# Machine-learning estimates (not simulated directly)

At the ML-r2SCAN level, non-crystalline Si-Al-Ta-P-O (cation ratio Si:Al:Ta:P = 52:19:15:14) (remark: a learned potential made the glass) shows an ε$_s$ of 5.31.

At the ML-r2SCAN level, non-crystalline Sn-In-Nb-O (cation ratio Sn:In:Nb = 58:30:12) (remark: a learned potential made the glass) shows an ε$_s$ of 16.0.

According to ML-r2SCAN, non-crystalline germanium-tellurium-sulfur (31 at.% Ge, 54 at.% Te and 15 at.% S) (remark: a learned potential made the glass) has an ε$_s$ of 21.2.

According to ML-r2SCAN, non-crystalline La-doped SnO$_2$ (19 cation % La) (remark: a learned potential made the glass) has an ε$_s$ of 16.0.

At the ML-r2SCAN level, non-crystalline Sn-Si-Ga-O (cation ratio Sn:Si:Ga = 51:27:22) (remark: a learned potential made the glass) shows an ε$_s$ of 10.6.

At the ML-r2SCAN level, amorphous Si82B18 oxynitride with 11% N (remark: a learned potential made the glass) shows an ε$_s$ of 4.02.

At the ML-r2SCAN level, amorphous S3Se79Te18 (remark: a learned potential made the glass) shows an ε$_s$ of 13.0.

According to ML-r2SCAN, non-crystalline lanthanum-germanium-silicon-sulfur (8 at.% La, 24 at.% Ge, 14 at.% Si and 54 at.% S) (remark: a learned potential made the glass) has an ε$_s$ of 12.4.

According to ML-r2SCAN, non-crystalline (Zr$_{0.8}$Si$_{0.2}$)O$_2$ (remark: a learned potential made the glass) has an ε$_s$ of 18.7.

At the ML-r2SCAN level, non-crystalline Ti-Ta-Pb-O (cation ratio Ti:Ta:Pb = 46:33:21) (remark: a learned potential made the glass) shows an ε$_s$ of 25.3.

According to ML-r2SCAN, amorphous Si62Zr38 oxynitride with 44% N (remark: a learned potential made the glass) has an ε$_s$ of 12.8.

According to ML-r2SCAN, amorphous Ge58Ca22Al20 oxide (remark: a learned potential made the glass) has an ε$_s$ of 8.8.

According to ML-r2SCAN, non-crystalline Zr-La-O (cation ratio Zr:La = 72:28) (remark: a learned potential made the glass) has an ε$_s$ of 24.4.

According to ML-r2SCAN, amorphous Ge43As7Se30Ba20 (remark: a learned potential made the glass) has an ε$_s$ of 20.8.

According to ML-r2SCAN, non-crystalline Y-Na-La-Al-O (cation ratio Y:Na:La:Al = 46:32:15:7) (remark: a learned potential made the glass) has an ε$_s$ of 15.8.

According to ML-r2SCAN, amorphous Ta84Ni10Ga6 oxide (remark: a learned potential made the glass) has an ε$_s$ of 17.8.

At the ML-r2SCAN level, non-crystalline Ta-Si-Hf-O (cation ratio Ta:Si:Hf = 54:42:4) (remark: a learned potential made the glass) shows an ε$_s$ of 10.0.

According to ML-r2SCAN, amorphous Si70Y18Al12 oxide (remark: a learned potential made the glass) has an ε$_s$ of 6.29.

According to ML-r2SCAN, non-crystalline La$_{18}$Si$_{17.6}$Al$_{5.3}$O$_{37.3}$N$_{21.9}$ (remark: a learned potential made the glass) has an ε$_s$ of 16.6.

At the ML-r2SCAN level, non-crystalline Ga-Si-O (cation ratio Ga:Si = 69:31) (remark: a learned potential made the glass) shows an ε$_s$ of 8.3.

According to ML-r2SCAN, non-crystalline Ti-Zn-Al-O (cation ratio Ti:Zn:Al = 66:30:4) (remark: a learned potential made the glass) has an ε$_s$ of 25.5.

At the ML-r2SCAN level, non-crystalline Al-Y-Ti-Hf-O (cation ratio Al:Y:Ti:Hf = 37:25:22:16) (remark: a learned potential made the glass) shows an ε$_s$ of 16.8.

At the ML-r2SCAN level, non-crystalline IGO (Ga:In = 54:46) (remark: a learned potential made the glass) shows an ε$_s$ of 13.7.

At the ML-r2SCAN level, non-crystalline Ba-doped TeO$_2$ (23 cation % Ba) (remark: a learned potential made the glass) shows an ε$_s$ of 18.2.

At the ML-r2SCAN level, amorphous Sb52Ga43Ba5 oxide (remark: a learned potential made the glass) shows an ε$_s$ of 13.1.

According to ML-r2SCAN, non-crystalline Sc-Hf-O (cation ratio Sc:Hf = 57:43) (remark: a learned potential made the glass) has an ε$_s$ of 20.1.

At the ML-r2SCAN level, amorphous Sb10Ag25Si46Se19 (remark: a learned potential made the glass) shows an ε$_s$ of 20.6.

At the ML-r2SCAN level, amorphous Si52P34Zr14 oxide (remark: a learned potential made the glass) shows an ε$_s$ of 5.29.

At the ML-r2SCAN level, non-crystalline Ta/Zr-doped HfO$_2$ (9 cation % Ta and 7 cation % Zr) (remark: a learned potential made the glass) shows an ε$_s$ of 19.7.

According to ML-r2SCAN, amorphous N35Zr65 at 2.714 g/cm³ (remark: a learned potential made the glass) has an ε$_s$ of 17.6.

According to ML-r2SCAN, amorphous Sn51Al32Fe17 oxide (remark: a learned potential made the glass) has an ε$_s$ of 12.9.

According to ML-r2SCAN, non-crystalline Zn-Al-Mg-W-O (cation ratio Zn:Al:Mg:W = 65:22:7:6) (remark: a learned potential made the glass) has an ε$_s$ of 12.0.